Provenance: each value below was estimated by a machine-learned model emulating the named method, and none was calculated or measured. Some random noise has been added.

Property: film-substrate work of separation (including relaxation, with the impurity remaining on the surface where it is more stable); system: Os(0001)/Ga2O3(100) (β-gallia structure) with 0.12 ML of Cl between film and substrate (remark: not checked against measurements); surrogate r2SCAN value: 0.03 J/m².
Surrogate r2SCAN+rVV10 | tetragonal zirconia-type ZrO2(101) coated with Co(0001), with P impurities at 1.3e15 cm⁻² at the boundary (remark: this method failed a lab check: a work of adhesion's change between two substrates) | work of separation (relaxed, with the impurity staying on whichever surface gives the lower energy) | 0.39 J/m2
As for Ni(111) on rutile-type RuO2(110) with 10.2 atoms/nm² of C between them (remark: not checked against measurements), the relaxed interfacial work of separation with surrogate r2SCAN comes out at about 1.54 J/m2.
At the surrogate r2SCAN+rVV10 level, the work of adhesion (energy per area to part the interface into relaxed surfaces, leaving the impurity where the energy is lower) for Ag(001) deposited over 7.1e14 S atoms per square centimetre on fluorite-type BaF2(111) (remark: this method failed a lab check: a work of adhesion's change between two substrates) is 0.5 J/m2.
System: a film of In(101) on VSi-ended A15-type V3Si(001) with 4.6e14 Si atoms per square centimetre at the interface (remark: not checked against measurements); functional: surrogate r2SCAN; relaxed work of separation (cost per unit area of detaching the film, with the impurity on the more favourable face): about 1.4 J/m2.
